| Formula | Space group | Method | Poisson coefficient |
|---|---|---|---|
| Mo4Al3C6 | P4/nmm | ML-r²SCAN | 0.23 |
| TaCo6Al5 | Cmmm | ML-r²SCAN | 0.23 |
| ScMg3Cu2 | P-3m1 | ML-r²SCAN | 0.30 |
| Y8Ge3SbS4 | R-3m | ML-r²SCAN+rVV10 | 0.22 |
| Mn(SO4)2·2H2O | P-1 | ML-r²SCAN+U | 0.24 |
| W5MoGa2 | P-4m2 | ML-r²SCAN | 0.28 |
| Ba9Sr3Mn3Te2Se16 | I4/mcm | ML-r²SCAN+rVV10 | 0.27 |
| Ho2Fe2Ga | P2_12_12 | ML-r²SCAN | 0.30 |
| Mg4Al3Ni | I4/mmm | ML-r²SCAN | 0.29 |
| C4H6N2O6 | P-1 | ML-r²SCAN+rVV10 | 0.31 |
| Ba2AuPdN | P4/mmm | ML-r²SCAN | 0.31 |
| TlGa2F5 | Fdd2 | ML-r²SCAN | 0.29 |
| Ba3Ni4As4 | Immm | ML-r²SCAN | 0.29 |
| O24H38Si2 | P-1 | ML-r²SCAN+rVV10 | 0.32 |
| Zr24AsO47 | P1 | ML-r²SCAN | 0.32 |
| CaMgSc2Ge3Se8 | C2 | ML-r²SCAN | 0.25 |
| HfCuAg | R-3m | ML-r²SCAN | 0.35 |
| Zr5Sc3Se | P6_3/mcm | ML-r²SCAN | 0.27 |
| Sr2TaIn3Ge4 | P-4m2 | ML-r²SCAN | 0.37 |
| CoI5In4 | P4/mmm | ML-r²SCAN | 0.26 |
| BaLi3LaSiIr3 | P-6m2 | ML-r²SCAN | 0.33 |
| SrMn2Bi2 | P-3m1 | ML-r²SCAN+rVV10 | 0.27 |
| Cu2CaF6 | P3_121 | ML-r²SCAN | 0.33 |
| AgCuO | Cmme | ML-r²SCAN | 0.42 |
| Sc5V5Ag3Ir4Pd | R-3m | ML-r²SCAN | 0.32 |
| CuRhF5 | C2/c | ML-r²SCAN | 0.29 |
| Al6TiO12 | R-3 | ML-r²SCAN | 0.29 |
| Ba2Zn7In3PoO18 | C2 | ML-r²SCAN | 0.34 |
| Mg4PdAu3 | P4/mmm | ML-r²SCAN | 0.33 |
| Y2Au5 | C2/m | ML-r²SCAN | 0.36 |
| Zr7Mn5InSn6 | P4mm | ML-r²SCAN | 0.26 |
| Ti3NiPdIn3 | P-6 | ML-r²SCAN | 0.30 |